All results below come from a machine-learned surrogate that estimates what the named method would give; none is a calculation or measurement. Some random noise has been added.

Estimated defect-pair binding energy (all species neutral, positive for attraction) for Si containing a single B interstitial and Pd on the Si sublattice as nearest neighbours (estimated HSE06): 3.73 eV.
For a system consisting of silicon containing the Hf_i defect attached to a vacancy with four Bi on neighbouring lattice sites, the estimated HSE06 interstitial trapping energy (energy before capture minus energy after, neutral charge states throughout) is 0.6 eV.
For germanium containing the Zn interstitial and the Zr_Ge substitutional defect as nearest neighbours, the pairing energy (isolated neutral defects minus neutral pair, positive if bound) at the estimated HSE06 level of theory is 2.5 eV.
Q: What is the estimated HSE06 total binding energy for a monovacancy with four Ge substituted in its first shell in silicon (remark: all defects neutral)? A: about 1.5 eV.
The estimated HSE06 data give the pair binding energy (energy of the isolated neutral defects minus that of the neutral pair) for silicon with substitutional Mn on the Si site sitting right next to an interstitial Cu atom as 1.4 eV.
Evaluating the pairwise binding energy for the first-neighbour pair formed by Cu substituting for Si and Cr occupying one Si site in SiGe (remark: all defects neutral) with estimated HSE06 gives 0.7 eV.
